Estimated by a model fitted to DFT

According to estimated r2SCAN+rVV10, Fm-3m HoS(100) on P63/mmc Nb4AlC3(0001) has an ideal work of separation (W_sep) of 2.17 J m-2.
At the estimated r2SCAN+rVV10 level, the W2C(101) [Pbcn]/Rb2Te(111) [Fm-3m] interface (remark: this method failed a lab check: work of separation) shows an ideal work of separation (W_sep) of 0.84 J m-2.
At the estimated r2SCAN+rVV10 level, Fd-3m YRh2(111) on R-3m MgB9N(0001) (remark: this method failed a lab check: work of separation) shows an ideal work of separation (W_sep) of 4.38 J m-2.
According to estimated r2SCAN+rVV10, I4/mmm Y2BiO2(103) on Im-3m Nb(100) has an ideal work of separation (W_sep) of 2.3 J m-2.
At the estimated r2SCAN+rVV10 level, the Zr3AlN(001) [Cmcm]/PdTe(10-10) [P63/mmc] interface shows an ideal work of separation (W_sep) of 2.5 J m-2.
According to estimated r2SCAN+rVV10, the RuAl(111) [Pm-3m]/ZnSnAs2(110) [I-42d] interface (remark: this method failed a lab check: work of separation) has an ideal work of separation (W_sep) of 3.38 J m-2.
According to estimated r2SCAN+rVV10, Pnma ScAlO3(110) on R-3c InF3(0001) has an ideal work of separation (W_sep) of 1.51 J m-2.
At the estimated r2SCAN+rVV10 level, Pm-3m LaAlO3(110) on C2/m MnPS3(001) shows an ideal work of separation (W_sep) of 0.34 J m-2.
According to estimated r2SCAN+rVV10, the PrMg(100) [Pm-3m]/Zr3Te(100) [I-4] interface has an ideal work of separation (W_sep) of 2.13 J m-2.
At the estimated r2SCAN+rVV10 level, the Nb2GaC(0001) [P63/mmc]/Nb(100) [Im-3m] interface shows an ideal work of separation (W_sep) of 4.23 J m-2.
According to estimated r2SCAN+rVV10, the PaAs2(001) [P4/nmm]/ThS2(100) [Pnma] interface (remark: this method failed a lab check: work of separation) has an ideal work of separation (W_sep) of 1.05 J m-2.
According to estimated r2SCAN+rVV10, the Si2N2O(110) [Cmc21]/SiO2(110) [I-42d] interface has an ideal work of separation (W_sep) of 4.12 J m-2.